ScCrCu4 (space group F-43m) | ML-r2SCAN | interband ε2 (0.75 eV) 46.0
Al2AsPd3Rh2 (space group I4/mcm) | ML-r2SCAN | interband ε2 (0.75 eV) 40.0
YCeNi2As2 (space group P63/mmc) | ML-r2SCAN | interband ε2 (0.75 eV) 23.0
HfMnCuTe2Se2 (space group Pmm2) | ML-r2SCAN | interband ε2 (0.75 eV) 7.8
Sr3Pt4Ga4 (space group Immm) | ML-r2SCAN | interband ε2 (0.75 eV) 44.5
Sc2BTe (space group Pbcm) | ML-r2SCAN+rVV10 | interband ε2 (0.75 eV) 15.0
La6GeAs2Te3 (space group P-1) | ML-r2SCAN+rVV10 | interband ε2 (0.75 eV) 1.51
Pt4Zn3Al (space group P4/mmm) | ML-r2SCAN | interband ε2 (0.75 eV) 19.4
CuAuSb4 (space group P21/c) | ML-r2SCAN | interband ε2 (0.75 eV) 45.4
Sr2Mn2Au (space group C2/c) | ML-r2SCAN | interband ε2 (0.75 eV) 38.4
ZrCu8Pd2Pt6 (space group Amm2) | ML-r2SCAN | interband ε2 (0.75 eV) 56
Mg2NiPdAg2In2 (space group P-4m2) | ML-r2SCAN | interband ε2 (0.75 eV) 13.9
Mg4Pd5Sb4 (space group R3m) | ML-r2SCAN | interband ε2 (0.75 eV) 30.2
Ca4Ag3Zn (space group Pmm2) | ML-r2SCAN+rVV10 | interband ε2 (0.75 eV) 42.6
Ca3ZnAl2 (space group P-3m1) | ML-r2SCAN | interband ε2 (0.75 eV) 11.4
Mg2Zn4CuAs (space group Cm) | ML-r2SCAN | interband ε2 (0.75 eV) 36.8
Sr3Zn8Ni2Au6 (space group Cmcm) | ML-r2SCAN | interband ε2 (0.75 eV) 63
Y4Rh3Ir (space group P4/mmm) | ML-r2SCAN | interband ε2 (0.75 eV) 58
V5Ni4Pd (space group P4/mmm) | ML-r2SCAN | interband ε2 (0.75 eV) 57
TlTa4S8 (space group P63/mmc) | ML-r2SCAN | interband ε2 (0.75 eV) 1.57
BaSr6Ir (space group C2/c) | ML-r2SCAN | interband ε2 (0.75 eV) 34.5
CaAu6Al4 (space group P-6m2) | ML-r2SCAN | interband ε2 (0.75 eV) 71
SrPdSb2Ge (space group Imm2) | ML-r2SCAN | interband ε2 (0.75 eV) 37.5
Mg5Al7 (space group Pmm2) | ML-r2SCAN | interband ε2 (0.75 eV) 96